Calculated results with some random noise added

compound	symmetry	system	method	remark	result
sapphire (Al2O3)	-	Ti replacing an Al atom paired with a H_i interstitial	approximate HSE06	-	binding energy for E_F pinned at the conduction band's bottom 0.36 eV
alpha-quartz SiO2	P3221	nearest-neighbor pair of S on the O site and a F atom occupying an O site	approximate HSE06	the host may rearrange around F_O–S_O(+2); S_O(+2) may not be converged; the host may rearrange around S_O(+2)	binding energy when E_F lies at the valence band's top -0.42 eV
zinc-blende InP	-	1NN complex of P on the In sublattice with one Be atom in place of a host In atom	approximate HSE06	-	binding energy (positive if they attract) (Be_In(-1) + P_In(0) → Be_In–P_In(-1)) 0.41 eV
HfZrO4	Pc	C on the O site beside an Al_Zr substitution, an ordered alloy	approximate HSE06	-	binding energy at E_F = the conduction band's bottom -0.12 eV
bixbyite In2O3	Ia-3	Si in place of one In atom beside Ga substituting for In	approximate HSE06	-	neutral complex dissociation energy 0.12 eV
wurtzite AlN	-	Ge on Al's site next to interstitial N	approximate HSE06	-	energy released by the reaction Ge_Al(+1) + N_i(+1) → Ge_Al–N_i(+2) -0.62 eV
monoclinic HfO2	-	Zr at a Hf site beside W on the Hf site	approximate HSE06	-	energy gain upon W_Hf(-1) + Zr_Hf(0) → W_Hf–Zr_Hf(-1) -0.06 eV
orthorhombic Si2N2O	-	Al on the Si sublattice directly beside Al at a site normally held by Si	approximate HSE06	-	defect-pair binding energy for Al_Si(-1) + Al_Si(0) → Al_Si–Al_Si(-1) -0.01 eV
rock-salt MgO	-	complex of the Li-on-Mg substitution and a vacancy on the O sublattice at nearest-neighbour separation	approximate HSE06	-	binding energy, neutral complex from neutral partners 4.34 eV
hexagonal GaN	-	P-on-N substitution as a nearest neighbour of a vacancy left by a missing N atom	approximate HSE06	-	pair binding energy at total charge -1 1.21 eV
monoclinic ZrO2	P21/c	Y occupying one Zr site adjacent to one Ga atom in place of a host Zr atom	approximate HSE06	-	binding energy (positive if they attract) (Ga_Zr(-1) + Y_Zr(-1) → Ga_Zr–Y_Zr(-2)) -0.3 eV
β-Si3N4	P63/m	C on N's site next to Ge on Si's site	approximate HSE06	-	binding energy (positive if they attract) (C_N(0) + Ge_Si(0) → C_N–Ge_Si(0)) 0.39 eV
wurtzite ZnO	P63mc	Cl on the O sublattice and the Na-on-Zn substitution side by side	approximate HSE06	a level of Na_Zn may be missing	binding energy of the neutral pair 3.33 eV
hexagonal La2O3	-	1NN complex of a single F atom replacing O with substitutional Ge on the La site	approximate HSE06	a level of F_O(0) may be missing	charge-neutral pair binding energy 2.91 eV
4H-SiC	-	Cl at a C site beside B on the C site	approximate HSE06	-	binding energy (attraction positive) for B_C(-1) + Cl_C(-1) → B_C–Cl_C(-2) -0.04 eV
β-Ga2O3	-	Zn_Ga substitution paired with an extra, interstitial H atom	approximate HSE06	-	binding energy associated with Zn_Ga(0) + H_i(+1) → Zn_Ga–H_i(+1) -0.06 eV